Machine-learning estimates, not calculations

Compound, Method, Remark, Ideal work of separation [J/m^2]
Fm-3m NiSi2(111) on Pna21 ZnSiN2(120), ML-predicted r²SCAN+rVV10, this method failed a lab check: work of separation, 2.08